crystal & space group & case & functional & result \\
\hline
Ba4AgSn & C2/c & (11-1) surface & ML-RPBE & DFT (RPBE) adsorption energy for H* -0.46 eV \\
SrY3AlS3 & Pm-3m & (100) surface & ML-RPBE & DFT (RPBE) adsorption energy for N* -0.82 eV \\
Zr$_4$Ti$_4$AlSb$_4$Pt & No. 25 & (001) face & an ML model of the study of adsorption in HSE06 (starting from r²SCAN's structures) & H adsorption energy (HSE06) -0.81 eV \\
calcium copper oxide CaCu$_2$O$_3$ & No. 59 & (100) face & an ML model of the study of adsorption in HSE06 (starting from r²SCAN's structures) & F adsorption energy (HSE06) 0.20 eV \\
ordered Ba$_{0.2}$Ca$_{0.8}$O & No. 12 & (31-2) face & an ML model of the study of adsorption in HSE06 (starting from r²SCAN's structures) & F adsorption energy (HSE06) 0.73 eV \\
palladium ruthenium molybdenum oxide PdRuMoO$_6$ & No. 15 & (130) face & ML-RPBE & adsorption energy of OOH calculated with the RPBE functional 3.73 eV \\
Pr$_{12}$Ga$_4$C$_3$N & No. 2 & (01-1) face & ML-r2SCAN & r²SCAN adsorption energy of S -3.58 eV \\
C$_9$H$_{18}$Cl$_4$N$_3$O$_2$P$_3$ & No. 2 & (010) face & an ML model of the study of adsorption in HSE06+D4 (starting from r²SCAN's structures) & energy change on fluorine adsorption using the HSE06 hybrid functional with Grimme's D4 dispersion 1.22 eV \\
Zr2Ni2Sn & P4/mbm & (201) surface & ML-r2SCAN & r²SCAN adsorption energy of S -2.94 eV \\
IrTe4 & Pmna & (010) surface & ML-r2SCAN & r²SCAN adsorption energy of H 0.11 eV \\
lanthanum tantalum carbide LaTa$_2$C$_2$ & No. 71 & (103) face & ML-r2SCAN & r²SCAN adsorption energy of H -1.08 eV \\
titanium sulfide Ti$_4$S & No. 63 & (010) face & ML-RPBE & DFT (RPBE) adsorption energy for O* -3.20 eV \\
Hf2CoGe2 & C2/m & (131) surface & an ML model of the study of adsorption in HSE06+D4 (starting from r²SCAN's structures) & energy change on hydrogen adsorption using the HSE06 hybrid functional with Grimme's D4 dispersion -1.10 eV \\
hafnium carbide HfC & No. 225 & (100) face & an ML model of the study of adsorption in HSE06 (starting from r²SCAN+rVV10's structures) & H adsorption energy (HSE06) -0.56 eV \\
As$_2$BrSe$_2$ & No. 14 & (010) face & ML-RPBE & DFT (RPBE) adsorption energy for N* 1.93 eV \\
calcium zirconium titanium carbide Ca$_2$Zr$_4$Ti$_9$C$_{12}$ & No. 194 & (10-11) face & ML-RPBE & DFT (RPBE) adsorption energy for N* -2.03 eV \\
hafnium tin boride Hf$_3$Sn$_2$B$_4$ & No. 187 & (20-21) face & ML-r2SCAN & r²SCAN adsorption energy of H -0.77 eV \\
rhodium tin arsenide RhSnAs & No. 19 & (102) face & ML-BEEF-vdW, on RPBE's structures & N adsorption energy (BEEF-vdW) 1.16 eV \\
Fe$_5$GeNi$_2$ & No. 140 & (001) face & ML-BEEF-vdW, on RPBE's structures & Cl adsorption energy (BEEF-vdW) -1.44 eV \\
Ag$_2$CdGeTe$_2$Se$_2$ & No. 5 & (100) face & ML-RPBE & DFT (RPBE) adsorption energy for Cl* 0.37 eV \\
scandium gallium carbide Sc$_5$Ga$_2$C$_3$ & No. 166 & (0001) face & ML-RPBE & DFT (RPBE) adsorption energy for H* -1.14 eV \\
PrPdNi intermetallic & No. 12 & (001) face & an ML model of the study of adsorption in HSE06 (starting from r²SCAN+rVV10's structures) & ΔE$_{ads}$(CO) at the HSE06 level -1.76 eV \\
SrGaBi intermetallic & No. 62 & (101) face & ML-r2SCAN & adsorption energy of OOH calculated with the r²SCAN functional 1.79 eV \\
LuRh intermetallic & No. 221 & (110) face & ML-r2SCAN & r²SCAN adsorption energy of H -0.93 eV \\